Estimates from a network trained on simulations for real and hypothetical materials:

Cu<sub>2</sub>MoS<sub>5</sub> (copper molybdenum sulfide) (C2/m), neutral S-site vacancy
functional: ML-r2SCAN
net magnetic moment of the vacancy supercell relative to the pristine supercell: 0.000 μ_B

YScMgAl (F-43m)
functional: ML-r2SCAN
wavelength of the dip in R(λ): 432 nm

Ca-Al-Ga compound Ca<sub>3</sub>Al<sub>3</sub>Ga<sub>2</sub> (Cmcm)
functional: ML-r2SCAN
reflectivity (550 nm): 56.8 %

CaW(PO<sub>4</sub>)<sub>2</sub> (C2/m)
functional: ML-r2SCAN+U and HSE06
maximum IR mode intensity: 3002 km/mol